Estimates, from a fitted model

Input parameters for bismuth phosphide: ML-estimated linear thermal expansion coefficient = 10.6 10⁻⁶/K